Task: estimate the ML-r²SCAN result for SrPrO(AsO4) [C2/c].
Answer: total infrared intensity 5263 km/mol

Task: estimate the ML-r²SCAN result for CdHgS2 [P3m1].
Answer: total infrared intensity 1286 km/mol

Q: What does ML-r²SCAN give for GaBi3O6 [I-4]?
A: The total infrared intensity is 9281 km/mol.

Q: What does ML-r2SCAN+U and HSE06 give for BaRa3Mo4Cl18F6 [C2/m]?
A: The total infrared intensity is 5452 km/mol.

Task: estimate the ML-r²SCAN result for SnGe2O6 [P-31m].
Answer: total infrared intensity 6881 km/mol

Q: What does ML-r²SCAN give for Pb3Sc3SbSi2O14 [P321]?
A: The total infrared intensity is 21728 km/mol.

Task: estimate the ML-r2SCAN+rVV10 and r2SCAN result for CaY2HfSe6 [Fdd2].
Answer: total infrared intensity 3504 km/mol

Q: What does ML-r2SCAN and HSE06 give for CsMgScF6 [Imma]?
A: The total infrared intensity is 2752 km/mol.

Q: What does ML-r²SCAN give for Si7GeTe8Pt8O48 [P-31c]?
A: The total infrared intensity is 33652 km/mol.

Q: What does ML-r2SCAN+rVV10 and r2SCAN give for RbRa4Sb3O [I4/mcm]?
A: The total infrared intensity is 2516 km/mol.

Task: estimate the ML-r2SCAN+rVV10 and r2SCAN result for K2AgPS4 [C2/c].
Answer: total infrared intensity 2004 km/mol

Task: estimate the ML-r2SCAN and HSE06 result for Ba2SrTeO6 [P-1].
Answer: total infrared intensity 6442 km/mol

Task: estimate the ML-r2SCAN+rVV10 and r2SCAN result for K2LiNbSe4 [Fddd].
Answer: total infrared intensity 1286 km/mol

Task: estimate the ML-r2SCAN+rVV10 and HSE06 result for Rb2MnS2 [Ibam].
Answer: total infrared intensity 888 km/mol

Q: What does ML-r2SCAN+U and HSE06 give for SnP2O6 [C2/m]?
A: The total infrared intensity is 8247 km/mol.

Task: estimate the ML-r2SCAN+U and PBEsol+U result for Ca2Gd2NiMnO8 [Cm].
Answer: total infrared intensity 12529 km/mol